Properties predicted by machine learning for possibly hypothetical materials (not simulated directly).

At the ML-r²SCAN+D3 level, amorphous Te23Ge25S52 (remark: a learned potential made the glass) shows a formation energy of -0.2 eV/atom.